Approximate values: calculated results with some random noise added.

For a system consisting of a substitutional carbon impurity at the oxygen site next to a substitutional magnesium impurity at the hafnium site in monoclinic HfZrO4 (HZO) (Pc, an ordered alloy) (remark: the host may rearrange around C_O(+4)), the approximate HSE06 Eb (> 0 is attractive) for Fermi energy at mid-gap is 3.28 eV.
Entry for C on Ga's site next to Ge on Ga's site in wurtzite GaN (P63mc): approximate HSE06 Eb (> 0 is attractive) for Fermi energy at the conduction band edge = about 0.26 eV.
Property: Eb (> 0 is attractive) for B_Si′ + Cl_C^{×} ⇌ (B_Si–Cl_C)′; system: a substitutional boron impurity at the silicon site next to a substitutional chlorine impurity at the carbon site in 4H-silicon carbide; approximate HSE06 value: 1.77 eV.
We consider Pt on Si's site next to a vacancy of Si in diamond cubic Si (Fd-3m) (remark: the host may rearrange around v_Si(-2)), for which the approximate HSE06 Eb (> 0 is attractive) for Fermi energy at the conduction band edge is about 3.93 eV.
The Eb (> 0 is attractive) for Ge_Al^{•} + V_Al′′ ⇌ (Ge_Al–V_Al)′ that approximate r²SCAN assigns to Ge on Al's site next to a vacancy of Al in α-Al2O3 (R-3c) (remark: Ge_Al–v_Al can rearrange into a lower defect; v_Al can rearrange into a lower defect) is about 1.79 eV.
Method: approximate HSE06; property: Eb (> 0 is attractive) for C_O^{•••} + Ga_Al^{×} ⇌ (C_O–Ga_Al)^{•••}; structure: a substitutional carbon impurity at the oxygen site next to a substitutional gallium impurity at the aluminum site in sapphire (alumina); value: 0.3 eV.
In approximate HSE06, the Eb (> 0 is attractive) for O_i^{×} + O_i^{×} ⇌ (O_i–O_i)^{×} associated with an oxygen self-interstitial next to an oxygen self-interstitial in monoclinic hafnium oxide (P21/c) (remark: O_i–O_i(0) is lower with its parts further apart) is -0.30 eV.
Turning to La on Zr's site next to Ti on Zr's site in monoclinic ZrO2 (P21/c), the approximate PBE0 Eb (> 0 is attractive) for La_Zr^{×} + Ti_Zr^{×} ⇌ (La_Zr–Ti_Zr)^{×} amounts to about 0.70 eV.
With the approximate r²SCAN functional, the Eb (> 0 is attractive) for N_O^{×} + H_i^{•} ⇌ (N_O–H_i)^{•} for N on O's site next to interstitial H in rutile SnO2 (P42/mnm) works out to about -0.2 eV.
Within approximate HSE06, the Eb (> 0 is attractive) for Fermi level at the host's own trapped hole's level for a substitutional carbon impurity at the oxygen site next to fluorine at an interstitial site in monoclinic zirconia (P21/c) (remark: C_O–F_i(+4) can rearrange into a lower defect; C_O–F_i can rearrange into a lower defect; C_O(+6) may not be converged; F_i(+1) can rearrange into a lower defect; F_i can rearrange into a lower defect) comes to about -1.95 eV.
We consider C on O's site next to Ti on Zr's site in monoclinic ZrO2 (P21/c), for which the approximate r²SCAN Eb (> 0 is attractive) for C_O′′ + Ti_Zr^{×} ⇌ (C_O–Ti_Zr)′′ is about 0.29 eV.
Approximate PBE0 Eb (> 0 is attractive) for Al_Zr′ + N_O^{•••} ⇌ (Al_Zr–N_O)^{••} for a substitutional aluminum impurity at the zirconium site next to a substitutional nitrogen impurity at the oxygen site in m-zirconia (remark: the host may rearrange around N_O(+3)): 2.69 eV.
According to approximate PBE0, the Eb (> 0 is attractive) for Mg_Ga′ + N_O^{••} ⇌ (Mg_Ga–N_O)^{•} for Mg on Ga's site next to N on O's site in beta-Ga2O3 (C2/m) (remark: Mg_Ga–N_O(+1) is lower with its parts further apart; Mg_Ga–N_O(+1) has rearranged away from the named sites; the host may rearrange around Mg_Ga–N_O(+1)) equals about 0.8 eV.
Turning to a substitutional germanium impurity at the indium site next to a substitutional tungsten impurity at the indium site in c-indium oxide, the approximate HSE06 Eb (> 0 is attractive) for Ge_In^{•} + W_In^{•••} + 2 e⁻ ⇌ (Ge_In–W_In)^{••} amounts to -0.43 eV.
This section concerns a substitutional indium impurity at the hafnium site next to an oxygen vacancy in monoclinic hafnium oxide, whose Eb (> 0 is attractive) for In_Hf′ + V_O^{×} ⇌ (In_Hf–V_O)′ in approximate HSE06 is about 1.9 eV.
We consider a substitutional sulfur impurity at the arsenic site next to a substitutional tin impurity at the indium site in CuAu-type InGaAs2 (an ordered alloy), for which the approximate HSE06 Eb (> 0 is attractive) for S_As^{•} + Sn_In^{•} ⇌ (S_As–Sn_In)^{••} is -0.4 eV.
